Properties predicted by machine learning for real and hypothetical materials (not first-principles results).

We ran ML-r2SCAN+rVV10 on bilayer PdSeS (remark: this method failed a lab check) and found that its work of separation is 0.413 J/m².
We ran ML-r2SCAN+rVV10 on bilayer InAlTe3 (remark: this method failed a lab check) and found that its work of separation is 0.236 J/m².
We ran ML-r2SCAN+rVV10 on CoI₂ (2L) (remark: this method failed a lab check) and found that its work of separation is 0.217 J/m².
We ran ML-r2SCAN+rVV10 on Nb₂Pd₃Te₅ (2L) (remark: this method failed a lab check) and found that its work of separation is 0.369 J/m².